ML estimates for known or invented materials.

Mg$_{2}$BN$_{2}$Br(20$\bar{2}$3) surface (P$\bar{6}$m2) | ML-DFT-r2SCAN | surface energy γ 0.8 J m-2
ordered Ba$_{0.8}$Sr$_{0.2}$Zr$_{3}$ (P4/mmm) | ML-DFT-r2SCAN | estimated E$_{g}$ 0.0 eV
ordered BaHf$_{0.5}$Ti$_{0.5}$O$_{3}$ (P4mm), interstitial P atom, in the growth that favours it most | ML-r²SCAN with HSE06 band edges (remark: further charges may be stable) | formation energy with the Fermi level at midgap 1.3 eV
Sr$_{2}$Y$_{2}$Zn$_{3}$Ag$_{4}$Au$_{3}$ (P4mm) | ML-DFT-r2SCAN | plasma frequency 4.3 eV
Tc(0001) [P6$_{3}$/mmc]/NaHoS$_{2}$(10$\bar{1}$4) [R$\bar{3}$m] | ML-r²SCAN+rVV10 (remark: this method failed a lab check) | interfacial work of separation 1.4 J m-2
TiO2 (Fd-3m), O vacancy | ML-r²SCAN with HSE06 band edges (remark: further charges may be stable) | (0/-1) defect level above the top of the valence band 3.9 eV
YZnF5 (C2/c), interstitial Zn | ML-DD-RSH-CAM (remark: further charges may be stable) | (0/-1) defect level above the top of the valence band 9.3 eV
francium thulium sulfide (FrTmS$_{2}$) (R$\bar{3}$m), substitutional Y impurity at the Fr site, in the growth that favours it most | ML-r²SCAN+rVV10 with HSE06 band edges (remark: further charges may be stable) | formation energy with the Fermi level at midgap 0.3 eV
CH5ClN6 (P21/c) | ML-r²SCAN+rVV10 | estimated E$_{g}$ 4.4 eV
Si$_{16.2}$Hf$_{10.7}$P$_{5.5}$O$_{67.6}$ glass | ML-r²SCAN+rVV10 (remark: a learned potential made the glass) | Young's modulus (Y) 72 GPa
barium palladium oxide (Ba$_{2}$PdO$_{4}$) (Pbam), missing O atom, in the growth that favours it most | ML-r²SCAN with HSE06 band edges (remark: further charges may be stable) | formation energy with the Fermi level at midgap 1.0 eV
strontium niobium mercury selenide (SrNb$_{6}$Hg$_{3}$Se$_{11}$) (P4mm) | ML-DFT-r2SCAN | bulk resistivity at room temperature 107 micro-ohm cm